Surrogate-model predictions

At the surrogate r2SCAN+rVV10 level, R-3m As (0001) on top of Fm-3m NaI (100) (remark: this method failed a lab check: work of separation) shows a work of separation of 0.23 J/m².
According to surrogate r2SCAN+rVV10, P4/mmm FePt (001) on top of P6/mmm AlB2 (10-11) has a work of separation of 5 J/m².
At the surrogate r2SCAN+rVV10 level, Pm-3m YPd3 (110) on top of P6222 NbSi2 (10-10) shows a work of separation of 3.77 J/m².
At the surrogate r2SCAN+rVV10 level, Pm-3m Rb3AuO (110) on top of Fd-3m Si (110) shows a work of separation of 0.68 J/m².
According to surrogate r2SCAN+rVV10, Al (001) bonded to YTaO4 (010) (remark: this method failed a lab check: a work of adhesion's change between two substrates) has a work of separation of 0.67 J/m².
At the surrogate r2SCAN+rVV10 level, Imma NiFe2O4 (100) [spinel (110)] on top of Fm-3m NaF (100) shows a work of separation of 0.61 J/m².
According to surrogate r2SCAN+rVV10, Pm-3m AuZn(111) on P63/mmc Be(10-11) has a work of separation of 2.56 J/m².
According to surrogate r2SCAN+rVV10, P6/mmm YSi2 (11-20) on top of P6/mmm NbB2 (0001) has a work of separation of 3.47 J/m².
According to surrogate r2SCAN+rVV10, Pnma SrHfO3 (001) on top of P21/c XeF4 (10-2) has a work of separation of 2.62 J/m².
At the surrogate r2SCAN+rVV10 level, Cmmm Ta5B6 (010) on top of Pm-3m SrHg (110) shows a work of separation of 2.61 J/m².
According to surrogate r2SCAN+rVV10, Fm-3m Ag(100) on Fd-3m ZnGa2O4(110) (remark: this method failed a lab check: work of separation) has a work of separation of 1.03 J/m².
According to surrogate r2SCAN+rVV10, P4/mbm Ta3B2(110) on Fddd TiGe2(001) has a work of separation of 4.29 J/m².
According to surrogate r2SCAN+rVV10, Fm-3m Ir(111) on P63/mmc MoS2(0001) (remark: this method failed a lab check: work of separation) has a work of separation of 1.39 J/m².
At the surrogate r2SCAN+rVV10 level, P4/nmm ZrS (001) on top of P42/mnm CrO2 (100) shows a work of separation of 1.85 J/m².
According to surrogate r2SCAN+rVV10, P-3m1 MgO2H2 (0001) on top of R-3m Ca2Pt3O8 (0001) has a work of separation of 1.15 J/m².
According to surrogate r2SCAN+rVV10, P42/mnm IrO2 (101) on top of Pm-3m TbZn (100) has a work of separation of 5.61 J/m².
At the surrogate r2SCAN+rVV10 level, Fm-3m MgO(100) on R-3m RbLaS2(10-14) shows a work of separation of 0.51 J/m².
According to surrogate r2SCAN+rVV10, Pbcn V2C (010) on top of R-3m RbPrSe2 (0001) (remark: this method failed a lab check: work of separation) has a work of separation of 0.48 J/m².
At the surrogate r2SCAN+rVV10 level, Pm-3m Sc3InN (100) on top of C2/m TiO (20-1) shows a work of separation of 1.78 J/m².
According to surrogate r2SCAN+rVV10, Mo (110) bonded to Nb2C (01−11) (remark: this method has passed no lab check, and failed one on pairs that react) has a work of separation of 4.45 J/m².
According to surrogate r2SCAN+rVV10, R-3m KLuS2 (10-14) on top of F-43m CdSe (110) has a work of separation of 0.54 J/m².
According to surrogate r2SCAN+rVV10, Fm-3m NbN (100) on top of Fm-3m Al (111) has a work of separation of 1.68 J/m².
At the surrogate r2SCAN+rVV10 level, Cmcm Pd3Te2 (021) on top of I4/mcm Ta2Si (211) shows a work of separation of 3.14 J/m².
According to surrogate r2SCAN+rVV10, I4/mmm Pt2Si (100) on top of Pnnm FeSe2 (101) (remark: this method failed a lab check: work of separation) has a work of separation of 1.48 J/m².